ML-r2SCAN meta-GGA gives K₇CaInHg₂F₂₀ [No. 81] a hole effective mass mh* of 23.3 m₀.
ML-r2SCAN+U predicts that AcVSn2Pt2O12 [P42nm] has a hole effective mass mh* of 3.09 m₀.
ML-r2SCAN+rVV10 predicts that AuIn₃S₄ [No. 115] has a hole effective mass mh* of 0.84 m₀.
ML-r2SCAN+rVV10 predicts that Lu₂B₄Sb₃O₆F₁₅ [No. 1] has a hole effective mass mh* of 7.9 m₀.
ML-r2SCAN meta-GGA gives Ba3Ti4Pb3O14 [P3112] a hole effective mass mh* of 1.79 m₀.
ML-r2SCAN+rVV10 gives C₂₁H₁₅NS₂ [No. 2] a hole effective mass mh* of 7.3 m₀.
ML-r2SCAN+rVV10 predicts that C7H10ClN3O3S [P-1] has a hole effective mass mh* of 9.1 m₀.
ML-r2SCAN+rVV10 predicts that C₃H₈NO₆PZn [No. 14] has a hole effective mass mh* of 8.7 m₀.
ML-r2SCAN meta-GGA gives LiTlCrO₄ [No. 173] a hole effective mass mh* of 3.4 m₀.
ML-r2SCAN meta-GGA gives Bi7Nb3O18 [C2/m] a hole effective mass mh* of 3.15 m₀.
ML-r2SCAN+rVV10 gives MnGaAlTe₃Se [No. 3] a hole effective mass mh* of 0.91 m₀.
ML-r2SCAN+U gives HoNiReO6 [P312] a hole effective mass mh* of 4.5 m₀.
ML-r2SCAN+rVV10 gives Sr₅Mo₂P₇ [No. 2] a hole effective mass mh* of 2.88 m₀.
ML-r2SCAN meta-GGA predicts that Rb₂InSi₄O₁₀(OH) [No. 11] has a hole effective mass mh* of 11.5 m₀.
ML-r2SCAN+U gives CoSb2PtO5 [P-1] a hole effective mass mh* of 1.94 m₀.
ML-r2SCAN meta-GGA predicts that Ba₂Y₂S₅ [No. 12] has a hole effective mass mh* of 0.97 m₀.